Estimates from a network trained on simulations (not simulated directly).

ML-r2SCAN+rVV10 gives lithium chloride (100) (Fm-3m) covered by dicobalt boride (211) (I4/mcm) (remark: this method failed a lab check) a work of interfacial separation of 0.50 J/m2.
ML-r2SCAN+rVV10 predicts that boron arsenide (110) (F-43m) covered by lanthanum tristannide (110) (Pm-3m) (remark: this method failed a lab check) has a work of interfacial separation of 1.32 J/m2.
ML-r2SCAN+rVV10 gives barium orthotitanate (001) (P2_1/c) covered by zinc tin arsenide (110) (I-42d) (remark: this method failed a lab check) a work of interfacial separation of 0.84 J/m2.
ML-r2SCAN+rVV10 predicts that CaMg2Bi2(0001) (P-3m1) covered by PbTi3O7(001) (P2_1/m) (remark: this method failed a lab check) has a work of interfacial separation of 1.12 J/m2.
ML-r2SCAN+rVV10 predicts that Cmcm ZrSi2(010) on P21/c MoO2(010) (remark: this method failed a lab check) has a work of interfacial separation of 2.80 J/m2.
ML-r2SCAN+rVV10 gives lithium tantalate (11-20) (R3c) covered by aluminum(110) (Fm-3m) (remark: this method failed a lab check) a work of interfacial separation of 1.35 J/m2.
ML-r2SCAN+rVV10 gives R-3m Y2C(0001) on Fd-3m YIr2(111) (remark: this method failed a lab check) a work of interfacial separation of 3.09 J/m2.
ML-r2SCAN+rVV10 predicts that trinickel phosphide (110) (I-4) covered by silver copper sulfide (100) (Cmcm) (remark: this method failed a lab check) has a work of interfacial separation of 1.46 J/m2.
ML-r2SCAN+rVV10 gives lead selenide (100) (Fm-3m) covered by beryllium sulfide (111)B (F-43m) (remark: this method failed a lab check) a work of interfacial separation of 0.76 J/m2.
ML-r2SCAN+rVV10 gives strontium telluride (100) (Fm-3m) covered by germanium(111) (Fd-3m) (remark: this method failed a lab check) a work of interfacial separation of 0.71 J/m2.
ML-r2SCAN+rVV10 predicts that Pbam Ru5Si3(100) on R-3c Fe2O3(0001) (remark: this method failed a lab check) has a work of interfacial separation of 2.91 J/m2.
ML-r2SCAN+rVV10 predicts that ScAl3C3(10-10) (P6_3/mmc) covered by zinc sulfide (10-10) (P6_3mc) (remark: this method failed a lab check) has a work of interfacial separation of 1.06 J/m2.